Estimated by a model fitted to DFT

crystal; space group; case; theory; result
monoclinic HfO2; P21/c; extra O atom between lattice sites paired with the Al_Hf substitutional defect at nearest-neighbour distance; surrogate HSE06; binding energy (positive if they attract) (between neutral defects) 1.27 eV
h-BN; P63/mmc; complex of O replacing a N atom and a Fe_i interstitial; ML-HSE06; binding energy (positive if they attract) (Fermi level at the valence band's top) -2.57 eV
hexagonal GaN; -; nearest-neighbor pair of S substituting for N and Na on the Ga site; ML-estimated HSE06; stabilization energy of the pair in Na_Ga(-1) + S_N(+1) → Na_Ga–S_N(0) 0.95 eV
diamond; -; single Mg atom replacing C as a nearest neighbour of Cd substituting for C; ML-predicted HSE06; binding energy for Cd_C(-1) + Mg_C(-1) → Cd_C–Mg_C(-2) 4.77 eV